# Approximate values from a learned model for real and hypothetical materials (not calculations)

InAsSb (25% Sb)/AlGaAs (31.25% Al) interface, (001) orientation, at the in-plane lattice constant of Al0.8125Ga0.1875P; ML-HSE06 + SOC (remark: this method failed a lab check); conduction band step from InAs0.75Sb0.25 to Al0.3125Ga0.6875As: 0.97 eV
Fe2Ga2CrMn (P3m1); ML-r2SCAN; estimated energy gap: 0.00 eV
Y5Si3/In2AsP (110) contact; ML-r2SCAN; interfacial energy γ: -1.25 J/m^2
InNb8P (01-18) surface (R-3m); ML-r2SCAN; specific surface energy: 2.12 J/m^2
amorphous 77.3SiO2-22.7Ta2O5 (mol%); ML-r2SCAN (remark: a learned potential made the glass); static k value: 7.23
Y3Si5/6H-SiC (0001) contact; ML-r2SCAN; interfacial energy γ: 1.66 J/m^2
Rb2AuH4 (P42/mnm); ML-r2SCAN; static εr: 6.47
Co3V (P21); ML-PBEsol + SOC; bulk resistivity at room temperature: 34.8 uOhm cm
TiRh4 (I4/m); ML-PBEsol + SOC; bulk resistivity at room temperature: 33.2 uOhm cm
Ru3Pa3O (211) surface (Fd-3m); ML-r2SCAN; specific surface energy: 1.68 J/m^2
PbAgF6 (-111) surface (P-1), from the bulk band edges; ML-HSE06; ionization potential (IP): 10.22 eV
Sr7Ca14Al9N6 (Pbam); ML-r2SCAN+rVV10; ΔEf: -0.61 eV/atom
bilayer Zr5As2Te4; ML-r2SCAN+rVV10 (remark: this method failed a lab check); separation energy per unit area: 0.382 J/m^2
Fe5LaB2 (Immm); ML-r2SCAN, quasi-harmonic to first order; average linear CTE at room temperature (r2SCAN): 9.6 ppm/K
Pt (001) coating on MoN (10−11) (δ-MoN structure); ML-r2SCAN+rVV10 (remark: this method failed a lab check); interface separation energy: 4.01 J/m^2
ZnHf8 (321) surface (I4/mmm); ML-r2SCAN; work function: 3.73 eV